Calculated results with some random noise added

With approximate HSE06, we obtain for the Fe-F pair (Fe_Ga–F_i) in wurtzite GaN (remark: Fe_Ga–F_i can rearrange into a lower defect; F_i can rearrange into a lower defect) a binding energy (energy cost of separating the pair) for (Fe_Ga-F_i)′ from Fe_Ga^× + F_i′ of 0.06 eV.
Calculations on the In-Nb pair (In_Hf–Nb_Hf) in baddeleyite-type HfO2 with approximate HSE06 yield a transition level ε(0/-) measured from the VBM of 4.17 eV.